Surrogate-model predictions

tetragonal yttrium tetraboride (110)/orthorhombic Ti₆Ge₅(010) was studied in surrogate r2SCAN+rVV10, where its work of separation equals 3.09 J/m².

hexagonal dysprosium(101̄0)/orthorhombic SrNbO₃(010) was studied in surrogate r2SCAN+rVV10, where its work of separation equals 2.74 J/m².

cubic HoRh(111)/hexagonal vanadium phosphide (101̄0) was studied in surrogate r2SCAN+rVV10, where its work of separation equals 3.22 J/m².

orthorhombic SrCaSn(001)/orthorhombic bismuth metasilicate (110) was studied in surrogate r2SCAN+rVV10, where its work of separation equals 1.82 J/m².